a-MgAgSbSe (atomic ratio Mg:Ag:Sb:Se = 14:8:26:52) / ML-r²SCAN+rVV10 (remark: a learned potential made the glass) / formation energy: -0.41 eV/atom
ordered Hg0.5Zn0.5GeP2 (space group #82), Sc at the Hg position / ML-DD-RSH-CAM (remark: further charges may be stable) / transition level above valence band (+1/0): 1.37 eV
amorphous Mg48Se47Ti5 oxide / ML-r2SCAN (remark: a learned potential made the glass) / formation energy: -2.23 eV/atom
MgBa5N4 (space group #156) / ML-HSE06 / estimated band gap: 1.03 eV
La4Sb3Te (space group #47), (010) slab / ML-PBEsol / surface energy: 0.56 J/m²
CsAsSe2O7 (space group #5) / ML-HSE06, on the structure from r²SCAN / electronic permittivity in HSE06: 2.79
BaSi6ON8 (space group #44), H interstitial, in the growth limit that most favours this defect / ML-r²SCAN with HSE06 band edges (remark: further charges may be stable) / formation energy with Fermi level in mid gap: 1.51 eV
Ga4SbP3Se12 (space group #2) / ML-HSE06 / estimated band gap: 2.05 eV
wadeite (K2ZrSi3O9), Nb at the Zr position / ML-HSE06 (remark: further charges may be stable) / transition level above valence band (0/-1): 5.55 eV
DyPdIn (space group #189) / ML-r2SCAN (remark: 4f levels left out) / estimated band gap: 0.00 eV
NiB3 (space group #62) / ML-r2SCAN / estimated band gap: 0.00 eV
V2B3/H-terminated diamond(111) metal-semiconductor junction / ML-r²SCAN with HSE06 band edges (remark: this method failed a lab check) / electron barrier: 4.69 eV
K2Ge(OH)6 (space group R-3), (01-12) surface / ML-r²SCAN+U / surface energy: 0.30 J/m²
NaFeSi (space group #129) / ML-HSE06 / estimated band gap: 0.00 eV
Cr2Ni6Te2PdRh2 (space group #160) / ML-r2SCAN / bulk modulus: 150 GPa
Mg2YNa3O6 (space group #123), T/K = 300 / ML-r2SCAN / isotopically pure lattice thermal conductivity: 4.3 W/(m K)
ordered LaIn0.125Al0.875O3 (space group #221) / ML-r2SCAN / mean electron effective mass: 0.68 electron masses
PtSn2/InP(110) metal-semiconductor junction / ML-r²SCAN with HSE06 band edges (remark: this method failed a lab check) / electron barrier: 0.43 eV
Tl2TeO3 (thallium tellurite) (space group #50) / ML-HSE06 / estimated band gap: 2.89 eV
a-GaGeTeSe (atomic ratio Ga:Ge:Te:Se = 25:17:13:45) / ML-r²SCAN+rVV10 (remark: a learned potential made the glass) / Young's modulus: 30.8 GPa
VN(100) contact to monolayer HfSe2 / ML-r²SCAN+rVV10 / unrelaxed work of separation: 0.64 J/m²
amorphous Al45Hf41Y14 oxynitride with 28% N / ML-r2SCAN (remark: a learned potential made the glass) / static dielectric constant: 16.0
monolayer HfSe2 on TiN(110) / ML-r²SCAN+rVV10 / unrelaxed work of separation: 1.35 J/m²
BaMg3Sb2 (space group #12) / ML-r²SCAN+rVV10 / estimated band gap: 0.00 eV
ordered Cd0.125Zn0.875S (space group #216), diffusion of interstitial S, path: the easiest / ML-HSE06 on a learned potential's paths / migration barrier: 0.50 eV
amorphous Fe40Te36Nb19Zr5 oxide / ML-r²SCAN+rVV10 (remark: a learned potential made the glass) / formation energy: -2.00 eV/atom
SrErCuS3 (space group Cmcm) / ML-r2SCAN / electronic permittivity by r2SCAN: 5.97
Y2Mg2Sn2Te (space group R-3m), (01-18) surface / ML-r²SCAN+rVV10 / surface energy: 0.77 J/m²
NbPd2Te3 bilayer / ML-r²SCAN+rVV10 (remark: this method failed a lab check) / work of separation: 0.378 J/m²
ScHf3Pt4Sn4 (space group #215) / ML-r2SCAN / shear modulus: 58 GPa
LuMoO4F (space group #14) / ML-r2SCAN (remark: without LO-TO splitting) / highest zone-center phonon frequency: 976 cm⁻¹
amorphous SiO2/HfO2 with an oxide layer of 50% Nd and 50% Zr / ML-r2SCAN (remark: a learned potential made the glass; this method failed a lab check; the HfO2 is largely crystalline) / threshold shift: -0.350 V